# Machine-learning estimates for materials that may not exist (not first-principles results)

We ran an ML model of a dielectric-dependent hybrid + SOC on the β-Al0.5In0.25Ga1.25O3/β-Al0.5In0.5GaO3 heterojunction grown on β-Al0.25Ga1.75O3(010) (remark: this method failed a lab check) and found that its electron barrier from β-Al0.5In0.25Ga1.25O3 into β-Al0.5In0.5GaO3 is -0.36 eV.
We ran ML-DFT (r2SCAN) on trigonal strontium zirconium molybdenum oxide (SrZrMoO6) (P-31c) and found that its high-frequency relative permittivity is 4.29.
We ran ML-r2SCAN+rVV10 on amorphous Sb-Ge-Te (36 at.% Ge and 26 at.% Te, balance Sb) (remark: a learned potential made the glass) and found that its elastic modulus (E) is 35.1 GPa.
When the (102) surface of CaRhAuGa2 (P4/nmm) is calculated with ML-DFT (r2SCAN), the E_surf is 1.08 J m⁻².
We ran ML-r2SCAN with HSE06 band edges on hydrogen in an interstitial position (H_i) in triclinic MoCu2K2PO9 (P-1) (in the growth that favours it most) (remark: further charges may be stable) and found that its formation energy ΔEf with the Fermi level at the center of the bandgap is 0.15 eV.
When trigonal MgSc12Al2Pd9 intermetallic (P3) is calculated with ML-DFT (r2SCAN), the estimated band gap is 0.00 eV.
When CsMn4Au4Te4 (Cmmm) is calculated with ML-r2SCAN+rVV10, the estimated band gap is 0.05 eV.
We ran ML-r2SCAN+rVV10 on amorphous silicon tungsten boron calcium oxide (W/(Si+W+B+Ca) = 0.29, B/(Si+W+B+Ca) = 0.25, Ca/(Si+W+B+Ca) = 0.12) (remark: a learned potential made the glass) and found that its formation energy per atom is -2.62 eV/atom.
When the (001) surface of monoclinic C17H16Br2N2 (P21) is calculated with ML-r2SCAN+rVV10, the valence band maximum below the vacuum level is 5.35 eV.
We ran ML-r2SCAN+rVV10 on ML WSSe (Se side down) in contact with Nb2CS2 and found that its ideal work of separation (unrelaxed) is 0.36 J m⁻².
When MnCoSi on ZnO(0001) is calculated with ML-r2SCAN with HSE06 band edges (remark: this method failed a lab check), the n-SBH is -0.22 eV.
We ran ML-HSE06 with spin-orbit coupling where it matters, averaged at 300 K, over all directions on Ga2GeS4 (C2/m) and found that its HSE06 mean hole effective mass mh* is 0.36 mₑ.
When the (021) surface of orthorhombic BiTeBr (Pmmn) is calculated with ML-r2SCAN+rVV10, the valence band maximum below the vacuum level is 5.88 eV.
When the InP/Zn0.3125Cd0.1875Mg0.5Se heterojunction grown on InP(001) is calculated with ML-HSE06 + SOC (remark: this method failed a lab check), the hole barrier from InP into Zn0.3125Cd0.1875Mg0.5Se is 0.81 eV.
We ran ML-r2SCAN with HSE06 band edges on AuCu on F-terminated diamond(110) (remark: this method failed a lab check) and found that its n-SBH is 0.98 eV.
We ran ML-r2SCAN+U on tetragonal CrSrGe4O10 (P4/ncc) (at 300 K) and found that its monoisotopic lattice thermal conductivity is 1.45 W/(m K).